* amorphous Ti70Zr30 oxide: ML-r²SCAN (remark: a learned potential made the glass) static dielectric constant 29.0
* amorphous Ti0.62Ta0.38O2.19: ML-r²SCAN (remark: a learned potential made the glass) static dielectric constant 25.4
* amorphous As27Ge42Te31: ML-r²SCAN (remark: a learned potential made the glass) static dielectric constant 25.8
* amorphous NaAlOxNy (Na:Al = 84:16, O:N = 50:50): ML-r²SCAN (remark: a learned potential made the glass) static dielectric constant 10.2
* amorphous Si0.56La0.26Zr0.18O1.87: ML-r²SCAN (remark: a learned potential made the glass) static dielectric constant 11.4
* amorphous B23C34H37Ga6 at 1.457 g/cm³: ML-r²SCAN (remark: a learned potential made the glass) static dielectric constant 5.53
* amorphous La0.66Zr0.34O1.67: ML-r²SCAN (remark: a learned potential made the glass) static dielectric constant 25.5
* amorphous As41Zn31Ga28 oxide: ML-r²SCAN (remark: a learned potential made the glass) static dielectric constant 10.4
* amorphous Ti0.54In0.23Zn0.23O1.655: ML-r²SCAN (remark: a learned potential made the glass) static dielectric constant 23.2
* amorphous Al66N34 (density 1.882 g/cm³): ML-r²SCAN (remark: a learned potential made the glass) static dielectric constant 10.3
* amorphous Ni67La25Al8 oxide: ML-r²SCAN (remark: a learned potential made the glass) static dielectric constant 16.4
* amorphous As23Si35Te42: ML-r²SCAN (remark: a learned potential made the glass) static dielectric constant 13.1